Estimates, from a fitted model

Columns: ML-estimated band gap [eV]; ML-estimated atomic volume [Å³ per atom]
Al0.05In0.95N: 1.09 15.15
Nd3S6WCl3 [P63/m]: 2.14 22.4
Sn0.99Ge0.01Se: 0.88 26.7
Cs1.9Rb0.1WBr6: 1.42 34.3
SeMg2Bi2: 0.25 30.1
KBi3Se5: 0.48 29.8
Ti0.85Ge0.15O2 [P42/mnm]: 3.06 10.35
CoTe2O5: 3.40 14.72
P2Se2.91S0.09 [C2/m]: 2.27 25.4
Sn0.9K0.1S: 1.33 25.5
MnSbBrO2: 2.77 18.79
Li2ZnSnS3O: 2.89 18.71
KBaCO3F: 6.29 16.95
CP3N4I7: 2.74 31.1
Nb0.1Ta0.9F2: 1.42 13.36
KErZnTe3: 1.75 32.5